# Neural-network predictions for real and hypothetical materials (not calculations)

As₇B₈Sb [F-43m], Asᵢ, in the growth limit that most favours this defect by ML-r2SCAN with HSE06 band edges (remark: further charges may be stable) → defect formation energy E^f for a mid-gap Fermi level 7.1 eV
ORa₂Te [P4/nmm], Teᵢ, in the growth limit that most favours this defect by ML-r2SCAN+rVV10 with HSE06 band edges (remark: further charges may be stable) → defect formation energy E^f for a mid-gap Fermi level 2.5 eV